Task: estimate the ML-r²SCAN+rVV10 result for the TiN(100)/single-layer GaSe junction.
Answer: unrelaxed work of adhesion 0.59 J m-2